Output of a DFT surrogate:

We ran ML-r2SCAN+rVV10 on Sr4Cu4Sn4Te9Se3 (space group Cmm2) and found that its predicted band gap in the presence of spin-orbit coupling is 0.06 eV. When Ca6IrSe2I3 (space group P1) is calculated with ML-r2SCAN+rVV10, the predicted band gap in the presence of spin-orbit coupling is 0.47 eV. We ran ML-r2SCAN+U on SnNa4AsO6 (space group C2) and found that its predicted band gap in the presence of spin-orbit coupling is 1.30 eV. When AlCa3O4F (space group I4/mcm) is calculated with ML-HSE06, the predicted band gap in the presence of spin-orbit coupling is 6.29 eV.